CoLu2Ge2 (space group #12); ML-r²SCAN; spin polarization ratio at the Fermi energy (absolute value): 0.3 %
Lu7InO12 (space group #2), neutral V_In center, In-rich limit; ML-r²SCAN; defect formation energy (no ionic relaxation): 10.0 eV
AgCs5N2 (space group #166); ML-r2SCAN+rVV10 shifted to the HSE06 gap; index of refraction at 589 nm for light polarized perpendicular to the c-axis: 2.67
Bi9H14S5 (space group P21); ML-r²SCAN; Eg (r2SCAN, no SOC): 0.48 eV
Sr2Ra2As2O (space group #139); ML-r2SCAN+rVV10 and r2SCAN; frequency of the strongest IR mode: 255 cm^-1
H10Al14O25Cl2 (space group F23); ML-r²SCAN; hole density-of-states effective mass: 11.3 m_0
Fm-3m PtSn2(110) on R-3m CuFeO2(01-12); ML-r2SCAN+rVV10; shortest film–substrate distance: 2.23 Å
NaErPO4F (space group #12); ML-r2SCAN shifted to the HSE06 gap; direct absorption edge (α = 1 μm⁻¹): 8.23 eV
Cu4NiIr2Pd (space group P-1); ML-r²SCAN; CIELAB lightness L*: 84.9
GaCuTi (space group #74); ML-GGA-PBEsol; density of states at the Fermi level: 0.80 per eV per atom
amorphous Fe74Hf14Zr12; ML-r²SCAN (remark: a learned potential made the glass); CN_avg: 12.5
ordered Sr6Se1.5S1.5N2 (space group #216); ML-r2SCAN+SOC; conduction-band spin splitting: 0.0 meV
Bi5AlMgSr5 (space group #36), at a temperature of 300 K; ML-r²SCAN; lattice thermal conductivity along the c axis: 1.06 W/m·K
WScMg2O6 (space group #1); ML-r2SCAN+U and HSE06; intensity of the strongest infrared line: 1121 km/mol
Pt11Ga2Zn4Sc3K2 (space group #189); ML-r²SCAN; density of states at the Fermi level with spin-orbit coupling: 0.391 per eV per atom
OsCo2Ga2Al2 (space group #129); ML-r²SCAN; Q_LSP (−ε′/ε″) at 633 nm: 0.02